Surrogate-model predictions

When Fm-3m Pt (111) on Pm-3m PrB6 (111) is calculated with ML-predicted r2SCAN+rVV10, the work of separation is 3.35 J/m². When I4/mcm W5Si3 (110) on P3221 SiO2 (01-11) is calculated with ML-predicted r2SCAN+rVV10 (remark: this method failed a lab check: work of separation), the work of separation is 2.11 J/m².